The numbers that follow are not calculations or measurements: all are machine-learned estimates of what the specified method would give. Some random noise has been added.

In the ML-r2SCAN+rVV10 description of Ag(001) deposited over O at 2/3 monolayer coverage on WO2(111) (tugarinovite structure) (remark: this method has passed no lab check, and failed one on pairs that react), the relaxed separation work is about 0.7 J/m2.
If you need the relaxed film-substrate work of separation for the Sr(111)/N-ended Ta2N(-12-11) (ε-Fe2N structure) junction incorporating C at a dose of 1.4e15 cm^-2 (remark: this method has passed no lab check, and failed one on pairs that react), ML-r2SCAN+rVV10 gives 2.04 J/m2.
The table lists the ML-r2SCAN minimum segregation energy (interface minus semiconductor interior, at the most favourable site) for an extra Cl atom between lattice sites at an interface site in the RhGe (MnP type)/Si(001) stack (remark: an idealized interface) as -1.63 eV.
The incremental interstitial binding energy for germanium containing the S interstitial attached to the dopant-decorated vacancy S3V (remark: all defects neutral), according to ML-HSE06, is about 2.4 eV.
For the Cu_i defect at the buried interface of Sb (arsenic type)-covered Si(111) (remark: an idealized interface), ML-r2SCAN gives the dopant segregation energy (best interface site relative to the semiconductor interior, negative if the interface is preferred) as -1.2 eV.
In the ML-r2SCAN description of the S interstitial at the boundary between Si(111) and a film of VIr3 (relaxed from COD 1538096) (remark: an idealized interface), the minimum segregation energy (interface minus semiconductor interior, at the most favourable site) is -1.8 eV.
The ML-r2SCAN functional places the relaxed separation work (lower of the values for leaving the impurity on the film or on the substrate) for Pd(111) on Ti-ended aluminium diboride-type TiB2(0001) with 3.6 O atoms per square nanometre where the two meet (remark: not checked against measurements) at 3.4 J/m².
System: one Li atom in an interstitial position attached to a complex of one vacancy and three Ge on adjoining lattice sites in silicon; functional: ML-HSE06; trap binding energy (last interstitial only, all species neutral, positive if trapped): 1.85 eV.
The interfacial work of separation (both surfaces relaxed, impurity retained by the one that binds it more strongly) obtained with ML-r2SCAN for Mo(110) on B-type pentoxide-type Nb2O5(111) with P impurities at 9.9e14 cm⁻² between them (remark: not checked against measurements) is 0.1 J/m2.
Density functional theory with ML-r2SCAN puts the segregation energy (energy change on moving the dopant from inside the semiconductor to its most stable interface site) for substitutional P at the plane of contact between NiSi and Ge(001) (remark: an idealized interface) at -1.31 eV.
As for Ti substituting for Ge with Zn at an interstitial site as its nearest neighbour in germanium, the defect binding energy (pair and separate parts all uncharged, positive means bound) with ML-HSE06 comes out at 1.49 eV.
For the Ga_Ge substitutional defect with one O atom in an interstitial position as its nearest neighbour in SiGe, ordered as zinc blende (the real alloy is random), ML-HSE06 gives the pairing energy (isolated neutral defects minus neutral pair, positive if bound) as about 0.2 eV.
The separation energy per unit area (after relaxation, impurity kept on the side that minimizes the energy) for Ca(001)/WC-ended ζ-Fe2N-type W2C(110) with Cl at an areal density of 13.4 nm^-2 between film and substrate (remark: not checked against measurements), according to ML-r2SCAN, is 0.8 J/m2.
Note on a pair of adjacent defects in silicon comprising a substitutional Mn atom and an extra Pd atom between lattice sites: complex binding energy (sum of the two neutral formation energies minus that of the neutral pair) with ML-HSE06 is about 1.50 eV.
For reference, the ML-r2SCAN energy of segregation (dopant at the optimal interface site minus dopant in the semiconductor) for an interstitial Co atom at the junction of Gd3Si5 (AlB2 type with ordered vacancies) and Si(110) (remark: an idealized interface) is about -2.32 eV.
We report the ML-r2SCAN segregation energy (best interface site versus semiconductor bulk, negative values favour pile-up) for N occupying one Si site at the plane of contact between EuSi2 and SiGe(001) (remark: an idealized interface) as -0.89 eV.
In this work, the relaxed work of separation for Cu(001) on ZnO(10-10) (wurtzite structure) with 8.0 N atoms per square nanometre where the two meet (remark: this method failed a lab check: a work of adhesion's change between two substrates) at the ML-r2SCAN+rVV10 level is 0.3 J/m².
